Calculated results with some random noise added

We ran approximate r2SCAN on Ga_In + V_In complex [-3] in In2O3 [Ia-3] (bixbyite) and found that its hopping barrier for long-range diffusion (in all three dimensions) is 2.04 eV.
We ran approximate HSE06 on Si on Zn's site next to Sn on Zn's site in B4 ZnO (remark: Si_Zn–Sn_Zn(+4) may not be converged) and found that its binding energy (positive if they attract) (Si_Zn(+2) + Sn_Zn(+2) → Si_Zn–Sn_Zn(+4)) is -1.59 eV.
When an empty O lattice site and a vacancy left by a missing O atom on neighbouring sites in crystalline InGaZnO4, with Ga and Zn ordered in rows is calculated with approximate HSE06 (remark: v_O–v_O(+4) may not be converged), the ε(+4/+2) referenced to the valence band edge is 2 eV.
We ran approximate HSE06 on the Hf_Y-Si_Y pair in bixbyite Y2O3 and found that its transition level for +3/+2 relative to the VBM is 0.37 eV.
When substitutional Hf on the La site adjacent to a single O interstitial in hexagonal La2O3 is calculated with approximate HSE06, the E(+1/-1) − E_VBM is 2.05 eV.
When substitutional Be on the Si sublattice next to an O atom at an interstitial site in 4H-SiC is calculated with approximate HSE06 (remark: Be_Si–O_i can rearrange into a lower defect), the binding energy for Be_Si(-1) + O_i(+1) → Be_Si–O_i(0) is 2.85 eV.
We ran approximate HSE06 on a nearest-neighbor pair of a Si atom at an interstitial site and an Au_Si substitution in silicon (remark: Au_Si–Si_i(+1) has rearranged away from the named sites) and found that its thermodynamic charge transition level (+1/-1) from the valence band is 1.38 eV.
We ran approximate HSE06 on the F_i-O_i pair in diamond-cubic Ge [Fd-3m] and found that its binding energy (positive if they attract) (F_i(+1) + O_i(0) → F_i–O_i(+1)) is 0.56 eV.
We ran approximate HSE06 on a carbon atom occupying an oxygen site next to carbon substituting for silicon in low quartz (SiO2) and found that its energy gain upon C_O(+2) + C_Si(0) → C_O–C_Si(+2) is 3.59 eV.
When Fe substituting for Ga next to Mg on the Ga site in wurtzite GaN is calculated with approximate HSE06, the binding energy (positive if they attract) (between neutral defects) is 0.04 eV.
We ran approximate HSE06 on Al on Zr's site next to a vacancy of O in HfZrO4 [Pc] (an ordered alloy) and found that its binding energy (positive if they attract) (between neutral defects) is 3.5 eV.
We ran approximate HSE06 on a nearest-neighbor pair of the O vacancy and substitutional C on the O sublattice in monoclinic HfO2 [P21/c] (remark: at or just beyond a band edge in HSE06) and found that its E(-2/-3) − E_VBM is 5.77 eV.
When a nearest-neighbor pair of Hf at a Si site and B replacing a Si atom in beta-Si3N4 is calculated with approximate HSE06, the binding energy, neutral complex from neutral partners is -0.01 eV.
When substitutional N on the O site in the first coordination shell of substitutional Ti on the Ga site in β-Ga2O3 [C2/m] is calculated with approximate HSE06, the +1/0 level relative to the VBM is 1.92 eV.
When the Si_B-V_B complex in hexagonal BN is calculated with approximate HSE06, the E(-1/-2) − E_VBM is 4.5 eV.
When the Be_Ga-S_As pair in zinc-blende GaAs [F-43m] is calculated with approximate HSE06, the binding energy (positive if they attract) (between neutral defects) is 1.58 eV.
We ran approximate HSE06 on Sc at a site normally held by Ti and the Sc_Ti substitutional defect on neighbouring sites in tetragonal SrTiO3 [I4/mcm] (remark: sensitive to the host's soft mode; the perfect host can distort, which the reference lacks) and found that its energy released by the reaction Sc_Ti(-1) + Sc_Ti(-1) + 2 h⁺ → Sc_Ti–Sc_Ti(0) is 0.11 eV.
We ran approximate HSE06 on Ru atom at an interstitial site with charge +1 in rhombohedral LaAlO3 (unpaired electrons: 1) and found that its migration enthalpy (in all three dimensions) is 2.68 eV.
When the nearest-neighbour configuration of the Sc monovacancy and one Al atom in place of a host Sc atom in cubic Sc2O3 [Ia-3] is calculated with approximate HSE06 (remark: the host may rearrange around Al_Sc–v_Sc(+1); the host may rearrange around v_Sc(+1)), the binding energy of the complex formed via Al_Sc(0) + v_Sc(+1) → Al_Sc–v_Sc(+1) is 0.77 eV.
We ran approximate HSE06 on Al on C's site next to O on C's site in C [Fd-3m] and found that its charge-conserving binding energy for Al_C(-1) + O_C(+1) → Al_C–O_C(0) is 4.94 eV.
When the first-neighbour pair formed by the Ga-on-Al substitution and Ge at a site normally held by Al in alpha-Al2O3 [R-3c] is calculated with approximate HSE06, the binding energy (positive if they attract) (between neutral defects) is -0.27 eV.
We ran approximate HSE06 on the Al-on-Zn substitution next to an interstitial H atom in ZnTe [F-43m] and found that its transition level above valence band (+2/0) is 0.52 eV.
When P migration by the vacancy mechanism in TaN [P-6m2] (WC-type, on N's site, paired with a vacancy of N) is calculated with approximate r2SCAN, the long-range migration barrier (within the (0 0 1) plane) is 5.25 eV.
When substitutional N on the O sublattice next to a vacancy on the O site in rutile SnO2 is calculated with approximate HSE06 (remark: N_O–v_O(+6) may not be converged; the host may rearrange around N_O–v_O(+6)), the thermodynamic +6/+2 level above the valence band is 0.16 eV.